Rough figures, taken from calculations and perturbed at random

cubic Y2O3 (No. 206), diffusion of Y-site Hf via Y vacancies, bixbyite, 2- charge state by approximate r²SCAN => migration barrier (in all three dimensions) 3.83 eV
monoclinic HfO2 (No. 14), diffusion of O-site C via O vacancies, monoclinic, neutral charge state by approximate HSE06 => migration barrier (along [0 1 0]) 2.91 eV